ML estimates.

YScO3 (P63cm, #185), magnesium incorporated on the scandium sublattice by ML-r2SCAN with HSE06 band edges (remark: further charges may be stable) => ε(0/−) − E_v 1.00 eV
BaGe(100) surface (I41/amd, #141) by ML-r²SCAN => surface energy γ 0.49 J/m^2
LuOAt (P4/nmm, #129) by ML-r2SCAN+rVV10 => estimated VBM–CBM gap 2.93 eV
SiO2/HfO2 (amorphous, dipole layer: U oxide, cation dose: 3.6×10¹⁴/cm²) by ML-r²SCAN (remark: a learned potential made the glass; this method failed a lab check; the HfO2 is largely crystalline) => V_th shift -0.257 V
CH2N4 (P1, #1) by ML-r²SCAN => shear modulus G 6.1 GPa
Li2Zn2S3(201) surface (P42/nmc, #137) by ML-r2SCAN+rVV10 => ionization potential 5.62 eV
RuAs3S9 (P-1, #2) by ML-r2SCAN and HSE06 => total (electronic + ionic) dielectric constant 9.3
BaTi0.75Ge0.25O3/KTaO3 interface, (001) orientation, at the in-plane lattice constant of SrSnO3 by an ML model of a dielectric-dependent hybrid + SOC (remark: this method failed a lab check) => band offset VBM(BaTi0.75Ge0.25O3) − VBM(KTaO3) 0.21 eV